compound  symmetry  case  theory  work function [eV]
Ba₂Sr₄Ag  P2/m  (1 1 1) face  ML-r²SCAN  2.52